Estimated by a model fitted to DFT

surrogate r2SCAN+rVV10 predicts that tetragonal TiGa$_3$(001) on an orthorhombic SiSe$_2$(010) substrate (remark: this method failed a lab check: work of separation) has a work of separation of 0.82 J/m². surrogate r2SCAN+rVV10 gives tetragonal TaO$_2$(100) on an AlB2-type ThNi$_2$(10$\bar{1}$1) substrate a work of separation of 1.65 J/m². surrogate r2SCAN+rVV10 predicts that hexagonal Hf$_3$Al$_3$C$_5$(0001) on a hexagonal MnAs(10$\bar{1}$1) substrate has a work of separation of 2.45 J/m². surrogate r2SCAN+rVV10 predicts that antifluorite Ir$_2$P(100) on a hexagonal TiB$_2$(10$\bar{1}$2) substrate has a work of separation of 5.73 J/m². surrogate r2SCAN+rVV10 predicts that tetragonal XeF$_2$(101) on an orthorhombic GeSe(100) substrate has a work of separation of 0.26 J/m². surrogate r2SCAN+rVV10 gives tetragonal Y$_2$BiO$_2$(001) on a cubic CaTe(100) substrate (remark: this method failed a lab check: work of separation) a work of separation of 0.82 J/m². surrogate r2SCAN+rVV10 predicts that monoclinic Mg$_3$P$_2$O$_8$(011) on a zircon-type HfSiO$_4$(110) substrate has a work of separation of 1.08 J/m². surrogate r2SCAN+rVV10 predicts that tetragonal InBi(102) on a trigonal SiO$_2$(10$\bar{1}$0) substrate (remark: this method failed a lab check: work of separation) has a work of separation of 1.6 J/m². surrogate r2SCAN+rVV10 predicts that rock-salt GdSb(100) on a cubic LaMg$_2$(100) substrate has a work of separation of 1.99 J/m². surrogate r2SCAN+rVV10 predicts that bcc V(110) on an orthorhombic Gd$_3$NbO$_7$(010) substrate (remark: this method failed a lab check: work of separation) has a work of separation of 1.63 J/m². surrogate r2SCAN+rVV10 gives R-3m Sb(0001) on Pnma PdGe(011) a work of separation of 0.78 J/m². surrogate r2SCAN+rVV10 predicts that orthorhombic ScGe$_2$(021) on a hexagonal Re(10$\bar{1}$1) substrate has a work of separation of 4.1 J/m². surrogate r2SCAN+rVV10 gives P63/mmc Mg(0001) on P21212 Pd7Se4(110) a work of separation of 2.53 J/m². surrogate r2SCAN+rVV10 predicts that Im-3m Li(100) on I4/mmm HfH2(101) has a work of separation of 1.28 J/m². surrogate r2SCAN+rVV10 predicts that cubic PrB$_6$(111) on a trigonal PtSe$_2$(0001) substrate has a work of separation of 0.62 J/m². surrogate r2SCAN+rVV10 predicts that fcc Cu(110) on a half-Heusler VFeSb(110) substrate (remark: this method failed a lab check: work of separation) has a work of separation of 2.74 J/m². surrogate r2SCAN+rVV10 gives the interface between Al(111) and MoO$_2$(100) (tugarinovite type) (remark: this method has passed no lab check, and failed one on pairs that react) a work of separation of 2.01 J/m². surrogate r2SCAN+rVV10 gives CsCl-type NdZn(100) on a rhombohedral NaScO$_2$(10$\bar{1}$4) substrate (remark: this method failed a lab check: work of separation) a work of separation of 0.9 J/m². surrogate r2SCAN+rVV10 predicts that I4/mmm TiGa3(112) on I41md TaAs(103) has a work of separation of 1.99 J/m². surrogate r2SCAN+rVV10 gives zircon-type HfSiO$_4$(100) on an α-SrUO$_4$(01$\bar{1}$2) substrate a work of separation of 1 J/m². surrogate r2SCAN+rVV10 predicts that cubic GaAs(100) on a γ-Bi$_2$MoO$_6$(100) substrate has a work of separation of 0.9 J/m². surrogate r2SCAN+rVV10 gives hexagonal YB$_2$(10$\bar{1}$1) on a hexagonal ScB$_2$(10$\bar{1}$1) substrate a work of separation of 2.45 J/m². surrogate r2SCAN+rVV10 predicts that C40 TaGe$_2$(0001) on a cubic ZrN(100) substrate has a work of separation of 2.22 J/m². surrogate r2SCAN+rVV10 predicts that Al(111) on VC(001) (rock salt structure) (remark: this method has passed no lab check, and failed one on pairs that react) has a work of separation of 1.79 J/m². surrogate r2SCAN+rVV10 predicts that tetragonal Mo$_3$B$_2$(201) on a tetragonal ZnSnAs$_2$(110) substrate (remark: this method failed a lab check: work of separation) has a work of separation of 2.2 J/m². surrogate r2SCAN+rVV10 predicts that Pm-3m ScRh3(110) on I4/mmm Pt2Si(112) has a work of separation of 4.32 J/m².